K2MgPt2O6 [C2/m], (001) surface by ML-DFT (r2SCAN) => ionization energy 1.32 eV
PON [P21/c], interstitial Co by an ML model of the study of a defect (r2SCAN, against HSE06's band edges) (remark: further charges may be stable) => defect formation energy at mid-gap under the most favorable growth conditions 3.50 eV
orthorhombic Ba9Si2SnO15 [No. 19] by ML-DFT (r2SCAN) => ε(0) 18.4
a-B0.5Cu0.28Si0.22 (2.458 g/cm3) by ML-r2SCAN+rVV10 (remark: a learned potential made the glass) => energy of formation from the elements 0.25 eV per atom
hexagonal Hf3MoN6 [No. 189], (20-21) surface by ML-r2SCAN+rVV10 => ionization energy 5.29 eV
rhombohedral Sr4PtO6 [No. 167] by ML-DFT (r2SCAN) (remark: without LO-TO splitting) => highest phonon wavenumber at q = 0 (without LO–TO splitting) 561 cm-1
BeTiO3 [P63cm] by ML-r2SCAN, averaged at 300 K, over all directions => ⟨mh*⟩ 2.48 m_e
cubic CaPd4Ga [No. 216] by ML-DFT (r2SCAN) => shear modulus of elasticity 30.5 GPa
a-Te0.88As0.12 by ML-r2SCAN+D3 (remark: a learned potential made the glass) => form. energy 0.12 eV per atom
rhombohedral MgIn2Se2O2 [No. 166] by ML-DFT (r2SCAN) => electronic contribution to the dielectric constant from r2SCAN 5.51
monoclinic Y6SiN2 [No. 12] by ML-DFT (r2SCAN) => E_f -1.00 eV per atom
TaVO5 [Cc] by ML-r2SCAN+U (remark: without LO-TO splitting) => highest phonon wavenumber at q = 0 (without LO–TO splitting) 1041 cm-1